Surrogate-model predictions

[surrogate r²SCAN+rVV10] P63/mmc Hf2S(10-10)/I-4 Ti3Ge(101) stack: work of separation W_sep = 3.17 J/m2
[surrogate r²SCAN+rVV10] I4/mmm VNi3(112)/Pm-3m PrB6(111) stack: work of separation W_sep = 3.22 J/m2
[surrogate r²SCAN+rVV10] P4/mmm NbIr(100)/P-3m1 CaMg2N2(0001) stack (remark: this method failed a lab check: work of separation): work of separation W_sep = 2.12 J/m2
[surrogate r²SCAN+rVV10] P41212 Ti5Si4(101) on Fm-3m TiC(100): work of separation W_sep = 2.93 J/m2
[surrogate r²SCAN+rVV10] Pm-3m SrHg(110) on Pm-3m ThRh3(111): work of separation W_sep = 2.2 J/m2
[surrogate r²SCAN+rVV10] F-43m BAs(110)/Immm Sr2PdO3(001) stack: work of separation W_sep = 0.5 J/m2
[surrogate r²SCAN+rVV10] Rh(001) bonded to LaInO3(010) (orthorhombic perovskite type) (remark: this method failed a lab check: a work of adhesion's change between two substrates): work of separation W_sep = 2.41 J/m2
[surrogate r²SCAN+rVV10] Fm-3m NaCl(110)/Fm-3m ThO2(110) stack: work of separation W_sep = 0.89 J/m2
[surrogate r²SCAN+rVV10] I4/mmm TiAl3(112)/Fd-3m NdPt2(110) stack: work of separation W_sep = 3.41 J/m2
[surrogate r²SCAN+rVV10] Fm-3m SrO(100) on Fm-3m RbF(100): work of separation W_sep = 0.3 J/m2
[surrogate r²SCAN+rVV10] P42/mnm IrO2(100) on Im-3m Na(100): work of separation W_sep = 2.55 J/m2
[surrogate r²SCAN+rVV10] Fm-3m CdO(100) on P2/c MgWO4(010): work of separation W_sep = 1.03 J/m2
[surrogate r²SCAN+rVV10] Pbcn Mo2C(010)/P63mc Ru7B3(10-10) stack: work of separation W_sep = 4.88 J/m2
[surrogate r²SCAN+rVV10] Cmcm La3TaO7(110)/P63mc ZnS(0001)A stack: work of separation W_sep = 1.54 J/m2
[surrogate r²SCAN+rVV10] P63/mmc Ti(0001) on I4/mcm Ni2B(101): work of separation W_sep = 5.32 J/m2
[surrogate r²SCAN+rVV10] Fm-3m TiC(100)/R-3m Pt3Te4(0001) stack: work of separation W_sep = 0.64 J/m2
[surrogate r²SCAN+rVV10] I4/mmm In(110) on P42/mnm RuO2(101): work of separation W_sep = 1.7 J/m2
[surrogate r²SCAN+rVV10] Pm-3m TbMg(111)/I4/mmm Ba4Sb2O(101) stack (remark: this method failed a lab check: work of separation): work of separation W_sep = 1.18 J/m2
[surrogate r²SCAN+rVV10] Pm-3m K3OI(110)/Fd-3m La2Zr2O7(110) stack: work of separation W_sep = 0.64 J/m2
[surrogate r²SCAN+rVV10] F-43m ZnS(100)/Pna21 CdP2(100) stack: work of separation W_sep = 1.02 J/m2
[surrogate r²SCAN+rVV10] I41/amd Zr9S2(001)/Ia-3 AgSbF6(100) stack (remark: this method failed a lab check: work of separation): work of separation W_sep = 4.36 J/m2
[surrogate r²SCAN+rVV10] Im-3m V(110) on Pnnm Pd2B(101): work of separation W_sep = 4.57 J/m2
[surrogate r²SCAN+rVV10] P4/nmm ThOSe(001)/I4/mmm K2MgH4(001) stack: work of separation W_sep = 0.31 J/m2
[surrogate r²SCAN+rVV10] Im-3m Ta(111)/Fd-3m HfW2(111) stack: work of separation W_sep = 5.93 J/m2
[surrogate r²SCAN+rVV10] Pnma Cr3C(001)/P63/mmc Zn(0001) stack: work of separation W_sep = 3.58 J/m2
[surrogate r²SCAN+rVV10] I4/mmm Pt2Si(100)/P63/mmc PdTe(10-10) stack: work of separation W_sep = 1.46 J/m2
[surrogate r²SCAN+rVV10] P42/mnm IrO2(110)/Pm-3m Fe4N(110) stack: work of separation W_sep = 3.96 J/m2
[surrogate r²SCAN+rVV10] Pnma MoGe2(100)/Pnma PdGe(011) stack: work of separation W_sep = 2.42 J/m2
[surrogate r²SCAN+rVV10] Cr(110) bonded to ReB2(11−20) (rhenium diboride type) (remark: this method has passed no lab check, and failed one on pairs that react): work of separation W_sep = 4.88 J/m2
[surrogate r²SCAN+rVV10] P63/m Nb3Se4(10-10)/Pm-3m FeCo(110) stack: work of separation W_sep = 1.96 J/m2
[surrogate r²SCAN+rVV10] Fm-3m Co2MnAl(110)/I4/mcm Hf2Si(101) stack: work of separation W_sep = 3.73 J/m2
[surrogate r²SCAN+rVV10] P63/mmc Er(10-10)/Cmcm NbB(010) stack: work of separation W_sep = 3.47 J/m2